Properties predicted by machine learning for possibly hypothetical materials.

crystal & symmetry & method & interband part of Im ε(ω) at a photon energy of 3 eV \\
\hline
orthorhombic Zn$_2$Ga$_2$Te$_2$Pd$_{11}$ & No. 51 & ML-DFT-r2SCAN & 10.6 \\